Estimated by a model fitted to DFT

[ML-r²SCAN+rVV10] tetragonal CuAl₂ (101) grown on rhombohedral SnSb₂Te₄ (0001) (remark: this method failed a lab check: work of separation): ideal work of separation = 0.69 J m-2
[ML-r²SCAN+rVV10] hexagonal SrAg₅ (11-21) grown on tetragonal TiAl₃ (112): ideal work of separation = 2.08 J m-2
[ML-r²SCAN+rVV10] cubic ErMg (111) grown on tetragonal Nb₃Si₂ (100): ideal work of separation = 3.12 J m-2
[ML-r²SCAN+rVV10] P63/mmc Os(10-10) on I-42d CuInSe2(110) (remark: this method failed a lab check: work of separation): ideal work of separation = 2.19 J m-2
[ML-r²SCAN+rVV10] hexagonal LiPd (10-10) grown on hexagonal ScTe (10-10): ideal work of separation = 1.35 J m-2
[ML-r²SCAN+rVV10] rhombohedral As (0001) grown on trigonal MgAl₂C₂ (0001) (remark: this method failed a lab check: work of separation): ideal work of separation = 0.74 J m-2
[ML-r²SCAN+rVV10] Sr (111) in contact with SrMoO₃ (110) (cubic perovskite type) (remark: this method has passed no lab check, and failed one on pairs that react): ideal work of separation = 1.55 J m-2
[ML-r²SCAN+rVV10] Fm-3m La(100) on P63mc ZnS(10-10) (remark: this method failed a lab check: work of separation): ideal work of separation = 2.02 J m-2
[ML-r²SCAN+rVV10] tetragonal In (110) grown on trigonal NiTe₂ (0001): ideal work of separation = 0.73 J m-2
[ML-r²SCAN+rVV10] hexagonal YSi₂ (11-20) grown on tetragonal Ga₂Te₅ (100) (remark: this method failed a lab check: work of separation): ideal work of separation = 0.51 J m-2
[ML-r²SCAN+rVV10] Na (110) in contact with Ni₂Si (101) (Co2Si type) (remark: this method has passed no lab check, and failed one on pairs that react): ideal work of separation = 1.59 J m-2
[ML-r²SCAN+rVV10] Fm-3m TiN(100) on Pm-3m AuZn(110): ideal work of separation = 1.53 J m-2
[ML-r²SCAN+rVV10] CoAl (110) in contact with WO₂ (100) (tugarinovite type) (remark: this method has passed no lab check, and failed one on pairs that react): ideal work of separation = 2.18 J m-2
[ML-r²SCAN+rVV10] cubic NbO (100) grown on tetragonal CrO₂ (100): ideal work of separation = 3.54 J m-2
[ML-r²SCAN+rVV10] hexagonal TiB₂ (0001) grown on rhombohedral LaCuO₃ (11-20): ideal work of separation = 7.41 J m-2
[ML-r²SCAN+rVV10] tetragonal ZrSiS (001) grown on cubic Cu₃VSe₄ (100) (remark: this method failed a lab check: work of separation): ideal work of separation = 0.58 J m-2